Estimates for ideal, clean interfaces

Task: estimate the surrogate r2SCAN+rVV10 result for Ti2GaC(0001) [P63/mmc] covered by Nb3Te(110) [Pm-3n].
Answer: work of separation 3.94 J/m²

Q: What does surrogate r2SCAN+rVV10 give for Pt(001) on Y2SiO5(001) (X2 oxyorthosilicate structure) (remark: this method failed a lab check: a work of adhesion's change between two substrates)?
A: The work of separation is 1.16 J/m².

Task: estimate the surrogate r2SCAN+rVV10 result for Fd-3m Mg2GeO4(111) on Cmcm CsCuO(110).
Answer: work of separation 0.84 J/m²

Task: estimate the surrogate r2SCAN+rVV10 result for Zr2Si(101) [I4/mcm] covered by La(110) [Fm-3m].
Answer: work of separation 2.56 J/m²